Surrogate-model predictions

ML-predicted HSE06 gives a complex of the Al vacancy and a vacancy on the Al site in alpha-Al2O3 a binding energy in the neutral charge state of 1.46 eV.
estimated HSE06 predicts that Lu on Ga's site next to interstitial Co in wurtzite GaN (remark: shallow levels aren't counted) has a +2/+1 level, VBM-referenced of 1.34 eV.